These calculated values have been blurred a little, so none is exact

{"formula": "wurtzite GaN", "case": "As on N's site next to C on Ga's site", "xc": "approximate HSE06", "remark": "As_N–C_Ga can rearrange into a lower defect", "reaction energy gain for As_N(+1) + C_Ga(+2) → As_N–C_Ga(+3) [eV]": 2.04}
{"formula": "monoclinic HfO2", "case": "one F atom in place of a host O atom directly beside the Sr_Hf substitutional defect", "xc": "approximate HSE06", "binding energy (positive if they attract) (Fermi level at mid-gap) [eV]": 0.84}
{"formula": "α-quartz SiO2", "case": "Al occupying one Si site in the first coordination shell of one Mg atom in place of a host Si atom", "xc": "approximate HSE06", "remark": "the host may rearrange around Al_Si–Mg_Si(0); the host may rearrange around Mg_Si(0)", "neutral-state association energy [eV]": 1.88}
{"formula": "β-Ga2O3", "sg": "C2/m", "case": "complex of Fe substituting for Ga and a H atom at an interstitial site", "xc": "approximate HSE06", "binding energy (positive if they attract) (between neutral defects) [eV]": 1.14}
{"formula": "4H-SiC", "sg": "P63mc", "case": "O on C's site next to a vacancy of C", "xc": "approximate HSE06", "association energy for O_C(+2) + v_C(+2) → O_C–v_C(+4) [eV]": -1.41}
{"formula": "monoclinic ZrO2", "case": "nearest-neighbor pair of an extra, interstitial F atom and a Hf_Zr substitution", "xc": "approximate HSE06", "remark": "Hf_Zr–F_i can rearrange into a lower defect; the host may rearrange around F_i(0); F_i can rearrange into a lower defect", "energy gain upon Hf_Zr(0) + F_i(0) → Hf_Zr–F_i(0) [eV]": -0.48}
{"formula": "α-Al2O3", "sg": "R-3c", "case": "F on O's site next to Mg on Al's site", "xc": "approximate HSE06", "binding energy (positive if they attract) (Fermi level at the valence band's top) [eV]": 0.2}
{"formula": "hafnon, HfSiO4", "case": "phosphorus replacing a silicon atom beside lanthanum replacing a hafnium atom", "xc": "approximate HSE06", "remark": "La_Hf–P_Si(-4) has rearranged away from the named sites; some electrons of La_Hf–P_Si(-4) may be the host's own; La_Hf–P_Si(-4) may not be converged; some electrons of P_Si(-3) may be the host's own", "energy released by the reaction La_Hf(-1) + P_Si(-3) → La_Hf–P_Si(-4) [eV]": -0.53}
{"formula": "diamond", "case": "nitrogen at a carbon site next to oxygen at a carbon site", "xc": "approximate HSE06", "equilibrium binding energy at the conduction band's bottom [eV]": 3.52}
{"formula": "zinc-blende GaP", "case": "phosphorus vacancy paired with an extra, interstitial hydrogen atom", "xc": "approximate HSE06", "remark": "v_P–H_i can rearrange into a lower defect; v_P can rearrange into a lower defect", "charge-conserving binding energy for v_P(0) + H_i(-1) → v_P–H_i(-1) [eV]": 2.12}
{"formula": "w-AlN", "case": "hafnium at an aluminum site paired with a Si_Al substitution", "xc": "approximate HSE06", "equilibrium binding energy at mid-gap [eV]": -0.81}
{"formula": "tetragonal SrTiO3", "sg": "I4/mcm", "case": "aluminum on the titanium site paired with a scandium atom occupying a titanium site", "xc": "approximate HSE06", "remark": "sensitive to the host's soft mode; the perfect host can distort, which the reference lacks; the host may rearrange around Al_Ti–Sc_Ti(0)", "charge-neutral pair binding energy [eV]": 0.2}